- rhombohedral F2In3 (R-3m, rhombohedral), (01-15)-oriented surface: ML-DFT (r2SCAN) electron work function 3.86 eV
- Hg0.5Zn0.5Te/Hg0.5625Mg0.4375Te heterostructure (substrate: In0.75Ga0.25Sb(001)): ML-HSE06 + spin-orbit coupling (remark: this method failed a lab check) E_v(Hg0.5Zn0.5Te) - E_v(Hg0.5625Mg0.4375Te) 0.28 eV